Estimates, from a fitted model

# ML-estimated zero-frequency dielectric constant; ML-estimated enthalpy of formation [eV atom⁻¹]
HgBr1.94Cl0.06: 13 -0.59
H5 K2 Mg1 Ta1 Te2: 9 -0.53
samarium lutetium oxide SmLuO3: 23 -3.9
bismuth molybdenum oxide Bi6MoO12: 56 -1.4
Bi3 Ho6 O15 Rh3 Sb2: 29 -2.4
lithium samarium oxide LiSmO2: 19 -3.2
potassium lanthanum tantalum oxide KLa2TaO6: 22 -3.3
NaMg0.92Zn0.08AsO4 (Pnma): 7.2 -2.2
copper tin fluoride Cu4Sn3F20: 5.6 -2.3
lithium zinc nickel oxide LiZnNiO4: 11 -1.4
lanthanum samarium oxide LaSm7O12: 21 -3.8
Nd1 O6 Sb1 Sr2: 17 -3.0
BaZr0.998Mo0.002O3: 49 -3.7
europium niobium titanium oxide EuNbTiO6: 34 -3.3
neodymium molybdenum copper oxide Nd4MoCu3O12: 19 -2.6
potassium zirconium chloride K3ZrCl7: 7.7 -2.2
NiSi2(BO4)2: 6.5 -2.7
NaLi3PNO3 (P63): 7.9 -2.1
Fe1.06Te0.5Se0.5: 15 -0.25
ZnH10CS8: 5.4 -0.30
As2 Hg3 S8: 17 -0.19
yttrium lutetium oxide YLuO3 (#62): 22 -3.9
europium vanadium sulfide EuVS4: 13 -1.4
calcium terbium oxide CaTbO3: 22 -3.4
Bi0.11Y0.89VO4: 13 -3.1
NdFeGaO4 (I4/mmm): 18 -2.6
Ba2Yb0.85Ca0.15NbCe0.018O6.036: 35 -3.4
AlSb0.95N0.05: 13 -0.26
NdLuO3: 24 -3.8
Sm3Lu5O12: 17 -3.9
SrSiInN3: 14 -1.0
Ba5 Nb2 O15 Sb2: 24 -2.8